According to ML-r2SCAN meta-GGA, tetragonal Zn<sub>2</sub>Ag<sub>6</sub>PdRu<sub>3</sub>W<sub>4</sub> (I4/mmm, tetragonal) has a 450 nm reflectance of 58 %.
According to ML-r2SCAN meta-GGA, orthorhombic Rb<sub>2</sub>PaF<sub>7</sub> (Fmm2, orthorhombic) has an electronic polarizability of 12 Å³ per formula unit.